Rough figures, taken from calculations and perturbed at random.

Going by approximate r2SCAN, the E(d = 4.52 Å) − E(nearest pair) for q = -4 (lowest found) for the Ca_{Zr}–C_{O} center in monoclinic zirconia (P2₁/c) should be -0.3 eV.
The short answer is that the approximate r2SCAN E(d = 3.43 Å) − E(nearest pair) for q = 0 (lowest found) for Cl on O's site next to Zn on Al's site in alpha-Al2O3 (R-3c) is 0.7 eV.
The approximate r2SCAN number for the E(d = 3.81 Å) − E(nearest pair) for q = +1 (lowest found) of In on Sn's site next to a vacancy of O in rutile SnO2 (P42/mnm) is about 0.3 eV.
We report the approximate r2SCAN E(d = 4.54 Å) − E(nearest pair) for q = +3 (lowest found) for the v_{N}–Sc_{Ga} center in wurtzite gallium nitride as -0.02 eV.
The approximate r2SCAN E(d = 3.75 Å) − E(nearest pair) for q = +1 (lowest found) for the Hf_{Zr}–F_{O} center in m-zirconia is 0.0 eV.
The predicted E(d = 5.91 Å) − E(nearest pair) for q = 0 (lowest found) for the Sn_{In}–Mg_{In} center in zinc-blende indium phosphide (F4̄3m), using approximate r2SCAN, is 0.0 eV.
Note on the Y_{Hf}–F_{O} center in baddeleyite-type hafnium oxide: E(d = 4.87 Å) − E(nearest pair) for q = 0 (lowest found) with approximate r2SCAN is about 0.5 eV.
This section concerns the S_{N}–In_{Ga} center in wurtzite gallium nitride, whose E(d = 4.54 Å) − E(nearest pair) for q = +1 (lowest found) in approximate r2SCAN is about -0.27 eV.
Method: approximate r2SCAN; property: E(d = 4.54 Å) − E(nearest pair) for q = 0 (lowest found); structure: the W_{Hf}–Ba_{Hf} center in monoclinic hafnium oxide (P2₁/c); value: 0.8 eV.
For the Sn_{Zn}–Sn_{Zn} center in wurtzite zinc oxide (P6₃mc) (remark: Sn_Zn–Sn_Zn(+4) may not be converged), approximate r2SCAN gives the E(d = 4.56 Å) − E(nearest pair) for q = +4 (lowest found) as -0.3 eV.
In approximate r2SCAN, the E(d = 4.31 Å) − E(nearest pair) for q = +2 (lowest found) associated with the v_{O}–Ti_{Zr} center in baddeleyite (zirconia) is about 0.3 eV.
Density functional theory with approximate r2SCAN puts the E(d = 4.87 Å) − E(nearest pair) for q = -2 (lowest found) for the N_{O}–N_{O} center in C-type yttrium oxide at about 0.1 eV.
Result for the v_{O}–Ta_{Zr} center in m-zirconia, approximate r2SCAN level, E(d = 3.61 Å) − E(nearest pair) for q = +3 (lowest found): about -0.1 eV.
In the case of Ga on Zr's site next to N on O's site in monoclinic ZrO2 (P21/c), the E(d = 4.27 Å) − E(nearest pair) for q = -2 (lowest found) from approximate r2SCAN is about 0.04 eV.
This section concerns the Mg_{Al}–Ca_{Al} center in wurtzite aluminum nitride (P6₃mc), whose E(d = 4.37 Å) − E(nearest pair) for q = -2 (lowest found) in approximate r2SCAN is about -0.45 eV.
